Machine-learning estimates, not calculations

With ML-estimated r2SCAN, we obtain for the +4 state of diffusing Ti interstitials in ZrO2 (P42/nmc) (tetragonal) a rate-limiting migration barrier of 2.5 eV. Calculations on the -1 state of H interstitial in In2O3 (bixbyite) with estimated r2SCAN yield a diffusion barrier of 1.43 eV.